According to ML-r2SCAN meta-GGA, GeBi₂O₄ [Cmcm] (remark: without LO-TO splitting) has a highest-frequency Γ mode without LO–TO splitting of 612 cm^-1.

At the ML-r2SCAN meta-GGA level, CaEuCr2O8 [R-3] (remark: without LO-TO splitting) shows a highest-frequency Γ mode without LO–TO splitting of 929 cm^-1.